Calculated results with some random noise added

Compound	Space group	System	Method	Result
monoclinic HfO<sub>2</sub>	P2<sub>1</sub>/c, No. 14	Sc<sub>Hf</sub>–Nb<sub>Hf</sub> pair	approximate HSE06	transition level above valence band (-1/-2) 4.62 eV
wurtzite AlN	P6<sub>3</sub>mc, No. 186	Mg<sub>Al</sub>–Ca<sub>Al</sub> pair	approximate HSE06	transition level above valence band (+1/0) 0.68 eV
α-Al<sub>2</sub>O<sub>3</sub>	R-3c, No. 167	N<sub>O</sub>–N<sub>O</sub> pair	approximate HSE06	transition level above valence band (+1/0) 1.98 eV
4H-SiC	P6<sub>3</sub>mc, No. 186	Ti<sub>Si</sub>–O<sub>C</sub> pair	approximate HSE06	transition level above valence band (0/-1) 2.49 eV